These calculated values have been blurred a little, so none is exact

Calculations on the complex formed by an interstitial H atom and a S-for-P substitution in zinc blende GaP [F-43m] with approximate HSE06 yield a transition level below conduction band (+2/0) of 1.44 eV.
With approximate HSE06, we obtain for the complex formed by a vacancy on the N sublattice and a Sc-for-Ga substitution in α-GaN a transition level below conduction band (+1/0) of 0 eV.
Calculations on Si on Hf's site next to a vacancy of Hf in HfSiO4 [I41/amd] with approximate HSE06 (remark: the host may rearrange around Si_Hf–v_Hf(+2); the host may rearrange around Si_Hf–v_Hf(+1)) yield a transition level below conduction band (+2/+1) of 6.29 eV.
With approximate HSE06, we obtain for the complex formed by interstitial C and a Mg substitutional in cubic diamond (C) (remark: Mg_C–C_i(+1) has rearranged away from the named sites) a transition level below conduction band (+1/-1) of 2.54 eV.
Calculations on a vacancy on the O sublattice in cubic Y2O3 [Ia-3] with approximate HSE06 yield a transition level below conduction band (+2/+1) of 2.03 eV.
With approximate HSE06, we obtain for C on Al's site next to Mg on Al's site in α-Al2O3 [R-3c] a transition level below conduction band (+3/+2) of 8.07 eV.
With approximate HSE06, we obtain for the complex formed by a Ta-for-Zr substitution and a N-for-O substitution in baddeleyite (ZrO2) a transition level below conduction band (0/-1) of 0.14 eV.
Calculations on an oxygen divacancy in rutile GeO2 [P4_2/mnm] with approximate HSE06 yield a transition level below conduction band (+1/0) of 0.44 eV.
With approximate HSE06, we obtain for the complex formed by an Y-for-La substitution and a Si-for-La substitution in hexagonal La2O3 (remark: Si_La–Y_La(-1) has rearranged away from the named sites; the host may rearrange around Si_La–Y_La(-1)) a transition level below conduction band (+1/-1) of -0.21 eV.
Calculations on an arsenic–aluminum divacancy in zinc blende AlAs with approximate HSE06 yield a transition level below conduction band (+2/+1) of 1.87 eV.
Calculations on Al on Si's site next to O on N's site in Si2N2O [Cmc21] with approximate HSE06 (remark: the host may rearrange around Al_Si–O_N(-2)) yield a transition level below conduction band (0/-2) of 1.37 eV.
Calculations on Mg on Si's site next to O on C's site in 4H-SiC [P63mc] with approximate HSE06 yield a transition level below conduction band (+1/0) of 3.2 eV.
With approximate HSE06, we obtain for the complex formed by a S-for-O substitution and a Fe-for-Ga substitution in β-Ga2O3 (remark: Fe_Ga–S_O(+4) may not be converged) a transition level below conduction band (+4/+2) of 2.99 eV.
With approximate HSE06, we obtain for N on O's site next to Ta on Hf's site in monoclinic HfO2 [P21/c] (remark: N_O–Ta_Hf(+6) has rearranged away from the named sites; N_O–Ta_Hf(+6) may not be converged; the host may rearrange around N_O–Ta_Hf(+5)) a transition level below conduction band (+6/+5) of 5.09 eV.
Calculations on interstitial O in α-quartz SiO2 [P3221] with approximate HSE06 yield a transition level below conduction band (0/-1) of 4.16 eV.